Machine-learning estimates, not calculations

surrogate r2SCAN gives the Al_C–V_C complex carrying total charge -1 in diamond a migration enthalpy of 7.93 eV.
ML-predicted r²SCAN predicts that vanadium hopping between interstitial positions in 4H-silicon carbide (doubly positive) has a migration barrier of 3.14 eV.
ML-predicted r2SCAN gives Ti migration by the interstitial mechanism in GaSb (F-43m) (zinc-blende, charge +2) an energy barrier for diffusion (excluding formation) of 1.2 eV.
ML-estimated DFT (r2SCAN) gives interstitial vanadium diffusion in GeO2 (P3121, No. 152) (α-quartz, 3+ charge state) a migration barrier of 0.9 eV.
ML-estimated r2SCAN predicts that the H interstitial, q = -1 in WSe2 (bulk 2H) has a diffusion barrier of 0.87 eV.
ML-r2SCAN predicts that Bi on interstitial sites in charge state 0 in HfZrO4 (Pc) (ordered ferroelectric) has a migration enthalpy of 1.24 eV.
surrogate r2SCAN predicts that Mo interstitial, q = +1 in ZnTe (F-43m) (zinc-blende) has a migration barrier of 0.97 eV.
ML-predicted r2SCAN predicts that Pd migration by the interstitial mechanism in Ga2O3 (C2/m) (β-phase, charge 0) has a migration barrier of 0.41 eV.
estimated r2SCAN predicts that Si migration by the vacancy mechanism in ZrO2 (P42/nmc) (tetragonal, on Zr's site, paired with a vacancy of Zr, charge -4) has a diffusion barrier of 3.23 eV.
estimated r2SCAN gives vacancy-assisted Si on N sites (with V_N) in rock-salt ZrN a migration barrier of 4.14 eV.
ML-r2SCAN gives Ti_Mg–V_Mg pair [-2] in MgO (rock-salt) a diffusion barrier of 2.51 eV.
ML-predicted r2SCAN predicts that O substituting Mo and migrating via a Mo vacancy in Mo (Im-3m) (bcc) has a rate-limiting migration barrier of 1.19 eV.